Q: What does ML-r2SCAN+rVV10 give for the radium copper antimonide Ra3Cu2Sb4 [C2/m]?
A: The product of resistivity and electron mean free path along the most favourable axis is 91 ×10⁻¹⁶ Ω m².

Q: What does ML-DFT (r2SCAN) give for ZrAlCo3Ni intermetallic [P2/m]?
A: The Young's modulus of elasticity is 179 GPa.

Q: What does ML-DFT (r2SCAN) give for HfSc2Al4 intermetallic [Cmmm]?
A: The imaginary part of the dielectric constant due to interband transitions at 0.75 eV is 39.

Q: What does ML-r2SCAN+U give for the manganese scandium titanium oxide MnScTiO5 [P21/m]?
A: The magnetic energy difference ΔE = E_other − EFM (lowest-energy other order) is -11 meV per magnetic atom.

Task: estimate the ML-DFT (r2SCAN) result for Y6RuZn5 intermetallic [Cmmm].
Answer: absorption cross section per unit volume of a small sphere in water from 400 to 700 nm 16 μm²/μm³

Q: What does ML-DFT (r2SCAN) give for ordered Nb2In0.5Al0.5Sn [P-6m2]?
A: The absorptance averaged over the solar spectrum in the opaque limit is 46 %.

Task: estimate the ML-r2SCAN+SOC result for the cesium potassium thallium bromide Cs4KTl3Br8 [R-3m].
Answer: linear spin-splitting coefficient of the conduction band 0.000 eV Å

Q: What does ML-r2SCAN+rVV10 give for BaNiSc [P21/m]?
A: The visible light transmission (VLT) through a 10 nm film is 35 %.

Q: What does ML-r2SCAN+U give for the manganese palladium oxide Mn2PdO6 [C2/m]?
A: The separation of the two highest valence bands in the VBM spin channel is 0.15 eV.

Task: estimate the ML-r2SCAN+U result for the barium aluminum oxide Ba2AlO4 [P31c] (temperature: 300 K).
Answer: phonon thermal conductivity 1.4 W m⁻¹ K⁻¹

Task: estimate the ML-hybrid DFT (HSE06) result for ordered AgIn0.5Al0.5O2 [P-43m].
Answer: predicted smallest direct gap 1.9 eV

Task: estimate the ML-r2SCAN with HSE06's shift result for amorphous 54.9In2O3–22.1Ga2O3–23GeO2 (mol%) (remark: a learned potential made the glass; this method failed a lab check).
Answer: real part of the refractive index at 633 nm 2.03

Q: What does ML-r2SCAN+rVV10 and r2SCAN give for Ca12Ba3Te10S5 [I-42m]?
A: The polaronic binding energy of a hole is 55 meV.

Task: estimate the ML-DFT (r2SCAN) result for ZrTa3Ga2 [Fmm2].
Answer: elastic stiffness constant C13 108 GPa

Task: estimate the ML-r2SCAN+rVV10 result for BaAc2ZnSe5 [I4/mcm].
Answer: cohesive energy Ec 4.9 eV per atom

Task: estimate the ML-DFT (r2SCAN) result for Y5RuAu4 intermetallic [P4/mmm].
Answer: imaginary part of the dielectric constant due to interband transitions at 2 eV 9